Estimated by a model fitted to DFT

Formula & Space group & Case & Functional & Result \\
\hline
zinc-blende ZnSe & - & 1NN complex of an extra F atom between lattice sites with Si substituting for Se & ML-HSE06 & binding energy, neutral complex from neutral partners 1.05 eV \\
germanium & - & interstitial Mn beside a Te_Ge substitution & ML-HSE06 & complex binding energy for total charge +2 0.16 eV \\
zinc-blende GaAs & F-43m & complex of an interstitial N atom and an extra Ni atom between lattice sites at nearest-neighbour separation & estimated HSE06 & pair binding energy (N_i(+1) + Ni_i(0) → N_i–Ni_i(+1)) 0.74 eV \\
baddeleyite-type HfO2 & - & nearest-neighbour pair of Si substituting for Hf and K at an interstitial site & surrogate HSE06 & binding energy (positive if they attract) (Fermi level at mid-gap) 0.9 eV \\
4H-SiC & - & Te atom occupying a Si site beside Sn at a C site & ML-estimated HSE06 & E_B (neutral) 0.33 eV \\
cubic BAs & F-43m & complex of one Sn atom in place of a host B atom and the V_B defect at nearest-neighbour separation & ML-estimated HSE06 & pair binding energy (Sn_B(+1) + v_B(0) → Sn_B–v_B(+1)) 0.73 eV \\
diamond & - & O-on-C substitution immediately neighbouring the Li_i defect & ML-estimated HSE06 & energy lowering upon pairing, O_C(0) + Li_i(+1) → O_C–Li_i(+1) 2.09 eV \\
crystalline InGaZnO4, with Ga and Zn ordered in rows & - & first-neighbour pair formed by Sb occupying one Ga site and interstitial H & surrogate HSE06 & binding energy of the pair in charge state +1 -0.38 eV \\
monoclinic Ga2O3 & - & nearest-neighbour configuration of Be on the Ga sublattice and one Fe atom in an interstitial position & estimated HSE06 & neutral-state association energy 3.57 eV \\
tetragonal GeO2 & - & nearest-neighbor pair of substitutional Ga on the Ge sublattice and B on the Ge site & ML-HSE06 & binding energy (positive if they attract) (B_Ge(-1) + Ga_Ge(-1) → B_Ge–Ga_Ge(-2)) -0.27 eV \\
A-La2O3 & - & first-neighbour pair formed by one Li atom in place of a host La atom and substitutional Al on the La site & surrogate HSE06 & binding energy (positive if they attract) (Al_La(0) + Li_La(0) → Al_La–Li_La(0)) 0.52 eV \\
alpha-Al2O3 & R-3c & single F atom replacing O immediately neighbouring a single In atom replacing Al & ML-estimated HSE06 & binding energy (positive if they attract) (F_O(+1) + In_Al(0) → F_O–In_Al(+1)) 0.14 eV \\